Co2O(TeO4) [C2/c]
functional: ML-r2SCAN+U
saturation magnetic polarisation J_s: 0.002 T